Estimates from a network trained on simulations.

According to ML-r2SCAN, K2BaW2O8 [R-3m] has a hydrostatic bulk modulus of 39 GPa.
At the ML-r2SCAN level, BaSr4In2 [R-3m] shows a hydrostatic bulk modulus of 19 GPa.
According to ML-r2SCAN, NiRu5Al6 [Immm] has a hydrostatic bulk modulus of 212 GPa.
At the ML-r2SCAN level, LaPdAu4 [F-43m] shows a hydrostatic bulk modulus of 127 GPa.
According to ML-r2SCAN+rVV10, La3CuGeSe7 [Pccn] has a hydrostatic bulk modulus of 59 GPa.
According to ML-r2SCAN+U, K2UCl5 [Pnma] has a hydrostatic bulk modulus of 21 GPa.
At the ML-r2SCAN level, TiTaWZn [P4mm] shows a hydrostatic bulk modulus of 169 GPa.
According to ML-r2SCAN, Zr2Ta3Zn [R-3m] has a hydrostatic bulk modulus of 144 GPa.
At the ML-r2SCAN level, TiAg4Zn5 [P4/mmm] shows a hydrostatic bulk modulus of 108 GPa.
At the ML-r2SCAN level, Nb2Cr4Co29 [P-4b2] shows a hydrostatic bulk modulus of 188 GPa.
At the ML-r2SCAN level, Nb2FeRuAs2 [Pm] shows a hydrostatic bulk modulus of 203 GPa.
At the ML-r2SCAN+rVV10 level, V3MoS8 [Cm] shows a hydrostatic bulk modulus of 38 GPa.